Machine-learning estimates, not calculations

[surrogate r²SCAN+rVV10] cubic Ta3Al2C(110) on a tetragonal Nb5Se4(110) substrate: work of separation (WoS) = 2.07 J/m²